Estimated by a model fitted to DFT

| crystal | space group | system | method | remark | (0/1-) charge transition level below the CBM [eV] |
|---|---|---|---|---|---|
| α-Al₂O₃ | #167 | Na–Zn complex (Na_Al–Zn_Al) | estimated HSE06 | shallow levels aren't counted | 6.92 |